{"formula": "sodium plutonium barium sulfide Na3Pu3BaS8", "sg": "R-3m", "xc": "ML-DFT-HSE06", "predicted band gap [eV]": 0.79}
{"formula": "B0.8Ti0.2O1.16N0.29/4H-SiC interface", "xc": "ML-r2SCAN with hybrid band edges", "remark": "a learned potential made the glass; this method failed a lab check", "electron barrier height [eV]": 1.27}
{"formula": "TiMoP", "sg": "P-62m", "xc": "ML-DFT-PBEsol", "ρ(300 K) [uOhm cm]": 56}
{"formula": "C6H5BKN3", "sg": "P-1", "xc": "ML-DFT-r2SCAN", "direction-averaged coefficient of linear thermal expansion (CLTE) at 300 K [10⁻⁶/K]": 26.0}
{"formula": "non-crystalline TeO2-doped In2O3 (21.4 mol% TeO2)", "xc": "ML-r2SCAN+rVV10", "remark": "a learned potential made the glass", "modulus of elasticity in tension [GPa]": 98}
{"formula": "Pd(001)/wurtzite-type BeO(10−10) stack", "xc": "ML-r2SCAN+rVV10 with HSE06 band edges", "barrier height Φ_Bn [eV]": 5.83}
{"formula": "CaAl2Si2O8", "sg": "P-3c1", "xc": "ML-DFT-r2SCAN", "electron band mass [m0]": 0.49}
{"formula": "amorphous Ge69S31", "xc": "ML-r2SCAN+rVV10", "remark": "a learned potential made the glass", "modulus of elasticity in tension [GPa]": 59}
{"formula": "Pb2V5O12", "sg": "P2/c", "xc": "ML-HSE06+D3", "predicted band gap [eV]": 2.81}
{"formula": "Zr(0001) contact to monolayer PdSe2", "xc": "ML-r2SCAN+rVV10", "work of separation without relaxation [J/m^2]": 5.59}
{"formula": "Ge19BIr12Ru4", "sg": "P1", "xc": "ML-DFT-r2SCAN", "incompressibility [GPa]": 187}
{"formula": "Ge3O4F4", "sg": "P-4m2", "case": "interstitial H atom (H_i)", "xc": "an ML model of the study of a defect (r2SCAN+rVV10, against HSE06's band edges)", "remark": "further charges may be stable", "E_form (mid-gap Fermi level, growth conditions favoring the defect) [eV]": 0.03}
{"formula": "TcCu2In4", "sg": "P4/mmm", "case": "(001) surface", "xc": "ML-DFT-r2SCAN", "work function [eV]": 4.09}
{"formula": "AlP/AlSb interface grown on GaAs(001)", "xc": "ML-HSE06 + spin-orbit coupling", "remark": "this method failed a lab check", "valence band step from AlSb to AlP [eV]": -1.58}
{"formula": "Al2Te2O7", "sg": "C2/c", "xc": "ML-DFT-r2SCAN", "remark": "without LO-TO splitting", "maximum zone-center phonon frequency (no LO-TO splitting) [cm⁻¹]": 898}
{"formula": "non-crystalline Sc2O3-La2O3-SiO2 (molar ratio 34.7:34.7:30.5)", "xc": "an ML model of a learned potential", "dens. [g/cm3]": 4.80}
{"formula": "CaGe3B4Te2P6Cl4", "sg": "P3", "xc": "ML-r2SCAN+rVV10", "formation enthalpy [eV atom⁻¹]": -0.66}
{"formula": "Tc4Os3Al", "sg": "Pmm2", "case": "(110) surface", "xc": "ML-DFT-r2SCAN", "meta-GGA (r2SCAN) adsorption energy for *S [eV]": -2.76}
{"formula": "magnesium palladium oxide Mg2Pd3O8", "sg": "C2/m", "xc": "ML-r2SCAN+U", "incompressibility [GPa]": 134}
{"formula": "non-crystalline HfO2/SrO-doped TiO2 (15 mol% HfO2 and 5 mol% SrO)", "xc": "ML-r2SCAN+rVV10", "remark": "a learned potential made the glass", "dens. [g/cm3]": 4.88}
{"formula": "Ga0.6Y0.4O1.29N0.14/InGaAs2 interface", "xc": "ML-r2SCAN with hybrid band edges", "remark": "a learned potential made the glass; this method failed a lab check", "electron barrier height [eV]": 1.64}
{"formula": "non-crystalline La2O3-SrO (30.5 mol% SrO, balance La2O3)", "xc": "ML-r2SCAN+rVV10", "remark": "a learned potential made the glass", "per-atom formation energy [eV atom⁻¹]": -3.53}
{"formula": "La0.5Bi0.5Sc0.25Lu0.75O3/LaInO3 interface grown on SrZr0.5Ti0.5O3(001)", "xc": "an ML model of a dielectric-dependent hybrid + spin-orbit coupling", "remark": "this method failed a lab check", "valence band step from LaInO3 to La0.5Bi0.5Sc0.25Lu0.75O3 [eV]": 0.74}
{"formula": "intermetallic Ti5Pd6Li", "sg": "Immm", "xc": "ML-DFT-r2SCAN", "plasma frequency ω_p [eV]": 2.75}